Approximate values from a learned model (not calculations):

Task: estimate the ML-r²SCAN result for scandium silicide (ScSi$_2$) in P6$_2$22, No. 180.
Answer: bulk resistivity at room temperature 21.2 micro-ohm cm

Task: estimate the ML-r²SCAN result for BaIr2Ge2 in I4/mmm.
Answer: bulk resistivity at room temperature 22.8 micro-ohm cm

Task: estimate the ML-r²SCAN result for Ni5Pt6Ga in Immm.
Answer: bulk resistivity at room temperature 9.5 micro-ohm cm

Q: What does ML-r²SCAN give for Hf4Fe6Pd6Pt15 in P1?
A: The bulk resistivity at room temperature is 32.3 micro-ohm cm.

Task: estimate the ML-r²SCAN result for Ag12 Ba1 Pt9 Ra3 Te3 in I4/m, No. 87.
Answer: bulk resistivity at room temperature 36.2 micro-ohm cm

Q: What does ML-r²SCAN give for hafnium iridium arsenide (HfIrAs) in Immm, No. 71?
A: The bulk resistivity at room temperature is 54 micro-ohm cm.

Q: What does ML-r²SCAN give for S2 Sc3 Se2 in C2/m, No. 12?
A: The bulk resistivity at room temperature is 33.0 micro-ohm cm.

Q: What does ML-GGA-PBEsol give for B4 Be1 Ir8 Sc3 in Cmm2, No. 35?
A: The bulk resistivity at room temperature is 25.8 micro-ohm cm.